Estimates, from a fitted model

# ML-estimated a lattice parameter [ångströms]
BaCa₂P₂ [P-3m1, trigonal]: 4.71
Na₀.₇₁Co₀.₈₅Ba₀.₁₅O₂ [P6₃/mmc, hexagonal]: 5.19
KAlTe₂ [I4/mcm, tetragonal]: 8.7
NiSe₂F₂O₆ [P-3, trigonal]: 6.7
GdSc₃ [Fm-3m, cubic]: 4.73
Sc₀.₀₈Nb₀.₉₂C [Fm-3m, cubic]: 5.03
NaTi2Nb3O12 [R-3c]: 6.4
PdAlRu2 [Fm-3m]: 5.41